Estimates for ideal, clean interfaces

Q: What does ML-predicted r²SCAN+rVV10 give for a film of Hf3AlN(001) [Cmcm] on Na(110) [Im-3m]?
A: The work of separation is 1.12 J/m².

Task: estimate the ML-predicted r²SCAN+rVV10 result for a film of Yb(110) [Fm-3m] on LaRu2(111) [Fd-3m].
Answer: work of separation 1.97 J/m²